Surrogate-model predictions

## monoclinic HfO2, Br on O's site next to Zr on Hf's site
ML-HSE06 results
remark: shallow levels aren't counted
transition level above valence band (0/-1): 5.18 eV